- orthorhombic SnZn2O4 (Imma), substitutional manganese on the tin site: ML-r2SCAN with HSE06 band edges (remark: further charges may be stable) transition level above valence band (0/-1) 2.45 eV
- rhombohedral Li3BO3 (R-3c), oxygen self-interstitial: ML-hybrid DFT (HSE06) (remark: further charges may be stable) transition level above valence band (0/-1) 2.85 eV
- cubic SnY2S4 (Fd-3m), sulfur-on-yttrium antisite: ML-r2SCAN with HSE06 band edges (remark: further charges may be stable) transition level above valence band (0/-1) 0.36 eV
- YNbRh2Bi2 (Pmn21), Mn on Nb's site: ML-DD-RSH-CAM (remark: further charges may be stable) transition level above valence band (0/-1) 0.17 eV
- orthorhombic Ga2Ca5As6 (Pbam), substitutional copper on the arsenic site: ML-r2SCAN with HSE06 band edges (remark: further charges may be stable) transition level above valence band (0/-1) 0.38 eV
- triclinic AlGa7O12 (P-1), substitutional iridium on the gallium site: ML-hybrid DFT (HSE06) (remark: further charges may be stable) transition level above valence band (0/-1) 3.99 eV
- tetragonal TlBa3Te4Br (I4/mcm), substitutional magnesium on the thallium site: ML-hybrid DFT (HSE06) (remark: further charges may be stable) transition level above valence band (0/-1) 0.23 eV
- hexagonal WZnN2 (P6_3/mmc), substitutional nickel on the zinc site: ML-hybrid DFT (HSE06) (remark: further charges may be stable) transition level above valence band (0/-1) 0.44 eV
- trigonal CaSr2O3 (P-3m1), substitutional sulfur on the oxygen site: ML-r2SCAN with HSE06 band edges (remark: further charges may be stable) transition level above valence band (0/-1) 5.31 eV
- monoclinic V2Rb2Cs2O7 (C2/m), oxygen-on-rubidium antisite: ML-r2SCAN with HSE06 band edges (remark: further charges may be stable) transition level above valence band (0/-1) 2.20 eV
- tetragonal Mg5Te3Se2 (I-4m2), magnesium-on-tellurium antisite: ML-DD-RSH-CAM (remark: further charges may be stable) transition level above valence band (0/-1) 3.24 eV
- monoclinic Sc3YO6 (P2_1/m), substitutional cobalt on the scandium site: ML-r2SCAN with HSE06 band edges (remark: further charges may be stable) transition level above valence band (0/-1) 2.09 eV
- trigonal WSiP3 (P3m1), silicon-on-tungsten antisite: ML-r2SCAN+rVV10 with HSE06 band edges (remark: further charges may be stable) transition level above valence band (0/-1) 0.73 eV
- tetragonal SnBe2SiAs4 (I-4), substitutional chromium on the tin site: ML-hybrid DFT (HSE06) (remark: further charges may be stable) transition level above valence band (0/-1) 0.45 eV
- SnO2 (P42/mnm), Al on Sn's site: ML-r2SCAN with HSE06 band edges (remark: further charges may be stable) transition level above valence band (0/-1) 0.97 eV
- CdBeS2 (P-4m2), Ni on Be's site: ML-r2SCAN with HSE06 band edges (remark: further charges may be stable) transition level above valence band (0/-1) 2.34 eV